Rough figures, taken from calculations and perturbed at random

θ-Al2O3, one N atom in place of a host O atom in the first coordination shell of an extra H atom between lattice sites / approximate HSE06 / CBM-referenced depth of ε(0/-2) 1.14 eV
beta-Si3N4 [P63/m], first-neighbour pair formed by O at a site normally held by N and the O_N substitutional defect / approximate HSE06 / transition level below conduction band (+2/0) 3.21 eV
2H-MoS2 [P63/mmc], C atom occupying a S site paired with C on the S site / approximate HSE06 / -1/-2 thermodynamic level below the CBM 0.63 eV
bixbyite In2O3, one Zn atom in place of a host In atom and the Sn_In substitutional defect on neighbouring sites / approximate HSE06 / distance of the +1/0 level below the conduction band 1.65 eV